Estimates, from a fitted model

For each compound: ML-estimated atomic volume [Å³]; ML-estimated enthalpy of formation from the elements [eV atom⁻¹]
LaPaSe4: 25.6 -1.8
NpH2CO3F3: 11.72 -2.4
CdErTh2 (Fm-3m): 29.7 -0.17
Rb2S3U: 30.4 -1.7
Fe3O7ThTi: 11.59 -2.5
K5U2SnSb7: 35.2 -0.57
AmI2.8Br0.2O9: 15.56 -1.0
S13Tl4U6: 24.6 -1.5
CLiNpO5: 12.97 -2.5
O14Rb2Se2U3: 17.54 -2.5
Ge20Pu31: 23.9 -0.70
Ca2UAs2O10: 14.26 -2.6
NpOP: 15.86 -2.4
Eu2H36Mo6O42U: 10.67 -1.5
CuNpTe3Tl: 29.5 -0.69
Cs2BaU2O8: 18.78 -3.1